In place of calculations or measurements, all entries below give a machine-learned model's estimate of what the named method would yield. Some random noise has been added.

The entry for interstitial Li immediately neighbouring the Cr-on-Hf substitution in HfZrO4 records the ML-HSE06 binding energy (drop in energy from two distant neutral defects to one neutral pair) as 4.5 eV.
For the Ca5Ge3/SiGe(110) heterointerface hosting a single Zn interstitial (remark: an idealized interface), the ML-r2SCAN bulk-to-interface transfer energy (dopant energy at the best interface site minus that in the semiconductor) is -2.58 eV.
At the ML-HSE06 level, the neutral-state binding energy for the 1NN complex of the Hf-on-Sc substitution with the W_Sc substitutional defect in bixbyite Sc2O3 is about -0.02 eV.
Evaluating the total vacancy-dopant binding energy for a vacancy decorated with one Ga and two P on adjacent substitutional sites in germanium (remark: all defects neutral) with ML-HSE06 gives about 3.5 eV.
The short answer is that the ML-r2SCAN relaxed work of adhesion for the Pd(001)-on-rutile-type RuO2(101) interface carrying 6.2 Al atoms per square nanometre (remark: not checked against measurements) is 2.17 J/m2.
Question: For Fe(110) on Pd-ended delafossite-type PdCoO2(0001) with 10.2 atoms/nm² of H between them (remark: not checked against measurements), what is the relaxed film-substrate work of separation in ML-r2SCAN? Answer: 3.4 J/m².
According to ML-HSE06, the association energy (energy released on pairing, with all species neutral) for HfZrO4 with an interstitial Hf atom sitting right next to the Au_i defect equals 3.3 eV.
Question: For a complex of interstitial Mo and the Se_F substitutional defect at nearest-neighbour separation in CaF2, what is the neutral binding energy (referenced to the two isolated neutral defects, positive if pairing is favoured) in ML-HSE06? Answer: 5.95 eV.
Our ML-HSE06 estimate of the interstitial trapping energy for one Cr atom in an interstitial position trapped by the In2V complex in germanium (remark: all defects neutral) is about 2.0 eV.
Within ML-r2SCAN+rVV10, the relaxed film-substrate work of separation for B-ended CuAl2-type Mo2B(001) covered first with 12.3 S atoms per square nanometre and then with Cu(111) (remark: this method has passed no lab check, and failed one on pairs that react) comes to 1.75 J/m2.
Our ML-HSE06 estimate of the pair binding strength (energy by which the neutral pair lies below its separate neutral constituents) for the first-neighbour pair formed by substitutional Sr on the Ga site and the P-on-As substitution in InGaAs2 is 0.41 eV.
The value we adopt for the ML-r2SCAN+rVV10 work of adhesion (energy per area to part the interface into relaxed surfaces, leaving the impurity where the energy is lower) of the Sn(100)/Mo5Si3(101) (W5Si3 structure) junction incorporating Ti at 4.8 atoms per nm² (remark: this method has passed no lab check, and failed one on pairs that react) is about 2.5 J/m2.
The ML-r2SCAN+rVV10 number for the work of separation of a film of Cu(001) on VSi-ended A15-type V3Si(001) with a sheet density of 6.9e14 B atoms per cm² at the interface (remark: this method has passed no lab check, and failed one on pairs that react) is 4.24 J/m2.
Evaluating the relaxed separation work (lower of the values for leaving the impurity on the film or on the substrate) for the Cd(0001)/V-ended VB2(0001) (aluminium diboride structure) interface after the addition of Cl at 7.4 atoms per nm² (remark: not checked against measurements) with ML-r2SCAN gives 0.1 J/m².
